# ML estimates for possibly hypothetical materials

crystal & symmetry & system & method & remark & result \\
\hline
amorphous Si0.8Dy0.2O1.9 on GaAs & - & - & ML-r²SCAN with hybrid band edges & a learned potential made the glass; this method failed a lab check; 4f levels left out & electron barrier 3.37 eV \\
yttrium disilicate (111) (thortveitite structure) with an iron(110) overlayer & - & - & ML-r²SCAN+rVV10 with HSE06 band edges & - & electron barrier 2.19 eV \\
MgGaCu5AgPd15 & R-3m & - & ML-r²SCAN & - & predicted band gap 0.00 eV \\
ZrB12 on β-Ga2O3(100) & - & - & ML-r²SCAN with HSE06 band edges & this method failed a lab check & electron barrier 0.12 eV \\
SiAsSe & C2 & - & ML-HSE06 & - & electronic permittivity 7.30 \\
In2Ga2SiTe4 & P-1 & - & ML-GW (G0W0@r²SCAN) & - & predicted band gap 1.45 eV \\
La2Hf2GaTe6 & P63/mmc & - & ML-r²SCAN+rVV10 & - & plasma frequency 2.05 eV \\
Pr2MnTiO6 & R-3m & - & ML-r²SCAN+U and HSE06 & - & static dielectric constant 45.6 \\
Ba2V(HPO4)2(PO4)·H2O & C2/c & - & ML-r²SCAN+U & - & hole mass 17.3 m_e \\
Be2SiO4 & Pc & (210) surface & ML-r²SCAN & - & surface energy 1.32 J/m2 \\
amorphous Si0.39Ti0.31B0.17Sr0.13Ox & - & - & ML-r²SCAN with HSE06's shift & a learned potential made the glass; this method failed a lab check & predicted Tauc gap 4.55 eV \\
Ba3FeRhO6 & R-3c & evaluated at temperature T = 300 K & ML-r²SCAN & - & isotopically pure lattice thermal conductivity 4.9 W/(m K) \\
amorphous Sn75In12Al6Zn7 oxide & - & - & ML-r²SCAN & a learned potential made the glass & static dielectric constant 14.6 \\
β-(AlxIn1−x)2O3 (x = 0.75)/β-AlxIn1−xGaO3 (x = 0.5) heterojunction, strained to β-Ga2O3 (010) & - & - & an ML model of a dielectric-dependent hybrid with spin–orbit coupling & this method failed a lab check & hole barrier from the first layer into the second -0.44 eV \\
Ag host with Bi solute at T = 600 K & - & - & ML-r²SCAN & - & free energy of segregation to grain boundaries -0.33 eV \\
amorphous Zn0.5B0.34Ta0.16 & - & - & ML-r²SCAN & a learned potential made the glass; the modulus is about 15% above a fully relaxed glass's & Young's modulus 135 GPa \\
Cs3K2RbF6 & C2/m & - & ML-r²SCAN & - & mean electron effective mass 0.47 m_e \\
cubic yttrium nitride (100)/tetragonal zirconia(100) interface & - & - & ML-r²SCAN+rVV10 with HSE06 band edges & - & valence offset (film less substrate) 2.27 eV \\
Ru host with Ti solute at T = 800 K & - & - & ML-r²SCAN & - & free energy of segregation to grain boundaries -0.28 eV \\
AlAs0.3125P0.5625Sb0.125/AlxGa1−xAs (x = 0.6875) heterojunction, strained to GaAs (001) & - & - & ML-HSE06 with spin–orbit coupling & this method failed a lab check & electron barrier from the first layer into the second 0.40 eV \\
AgICl2 & C2/m & - & ML-HSE06 & - & predicted band gap 1.61 eV \\
CrAg2 & P6/mmm & (10-11) surface & ML-r²SCAN+rVV10 & - & work function 4.30 eV \\
(016)-oriented ZnSc3Ga3O10 surface & P2/m & - & ML-r²SCAN & - & ionization energy 6.51 eV \\
(010)-oriented I3Br surface & P-1 & - & ML-r²SCAN+rVV10 & - & ionization energy 6.32 eV \\
Au3InO6 & P-1 & - & ML-r²SCAN & - & electronic permittivity 6.47 \\
Pr(HCS2)3 & R3m & - & ML-r²SCAN & - & formation energy -0.38 eV/atom \\
SrC4H4O6·H2O & P21 & - & ML-GW (G0W0@r²SCAN) & - & predicted band gap 8.47 eV \\
Ag2BeSnS4 & I-4 & Al substituting for Be & ML-HSE06 & further charges may be stable & transition level above valence band (+1/0) 2.06 eV \\
ZrVO4F & P4/n & (001) surface & ML-r²SCAN+rVV10 & - & ionization energy 8.98 eV \\
CdS0.3125Se0.625Te0.0625/In0.125Al0.875Sb on GaSb(001) & - & - & ML-HSE06 with spin–orbit coupling & this method failed a lab check & electron barrier from the first layer into the second 1.22 eV \\
Co3TlSnS2 & R-3m & at 300 K & ML-r²SCAN & - & isotopically pure lattice thermal conductivity 3.7 W/(m K) \\
(10-1)-oriented Ba5Zn3Ni2Ge22 surface & P1 & - & ML-r²SCAN & - & surface energy 0.71 J/m2 \\